Wherever a method is named below, the value is a machine-learned estimate of what it would give, not a calculation or measurement. Some random noise has been added.

ML-predicted r2SCAN predicts the segregation energy (negative when the best interface site is more stable than a site inside the semiconductor) for the Ta interstitial at the boundary between Si(100) and a film of ScGe (CrB type) (remark: an idealized interface) to be about -3.0 eV.
ML-predicted r2SCAN dopant segregation energy (positive if the dopant prefers the semiconductor interior to every interface site) for a single N atom replacing Si at an interface site in the TiPt<sub>3</sub>/Si(111) stack (remark: an idealized interface): about -1.4 eV.
If ML-predicted r2SCAN is used for an interstitial Fe atom at the Ge(110) face beneath a layer of YPt<sub>3</sub> (relaxed from COD 1537937) (remark: an idealized interface), the resulting segregation energy (minimum dopant energy over interface sites minus its energy within the semiconductor) is -2.2 eV.
Here the segregation energy (energy change on moving the dopant from inside the semiconductor to its most stable interface site) for the Lu<sub>5</sub>Si<sub>3</sub>/Ge(100) interface with the vanadium interstitial (remark: an idealized interface) is given by ML-predicted r2SCAN as -2.9 eV.
Estimated interface segregation energy for the Na interstitial at the interface that SiGe(100) forms with a-Ti<sub>0.8</sub>B<sub>0.2</sub>O<sub>1.63</sub>N<sub>0.18</sub> (remark: an idealized interface; a learned potential made the glass) (ML-predicted r2SCAN): -3.9 eV.
For reference, the ML-predicted r2SCAN dopant segregation energy (best interface site relative to the semiconductor interior, negative if the interface is preferred) for Se on a host lattice site at an interface site in the a-Tb<sub>2</sub>O<sub>3</sub>/Si(100) stack (remark: an idealized interface; a learned potential made the glass) is -2.2 eV.
Within the ML-predicted r2SCAN approximation, the segregation energy per atom (most stable interface position minus a position inside the semiconductor) for substitutional N where Sr<sub>5</sub>Ge<sub>3</sub> meets Si(110) (remark: an idealized interface) takes the value -4.0 eV.
